Estimated by a model fitted to DFT

4H-SiC, complex of potassium on the silicon site and the carbon vacancy by ML-estimated HSE06 -> binding energy (positive if they attract) (K_Si(-1) + v_C(+1) → K_Si–v_C(0)) 5.67 eV
polar orthorhombic HfO2, N_O bound to a nearest-neighbour O vacancy carrying total charge 0 by ML-r2SCAN -> long-range migration barrier 2.11 eV
rutile GeO2 (space group P42/mnm), interstitial Cu atom next to a single O vacancy by ML-estimated HSE06 (remark: shallow levels aren't counted) -> CBM-referenced depth of ε(+3/+1) 1.92 eV
cubic indium oxide, vanadium at an interstitial site neighboring O-site N by surrogate HSE -> binding energy (energy released on pairing) for Fermi level at the host's own trapped hole's level -3.28 eV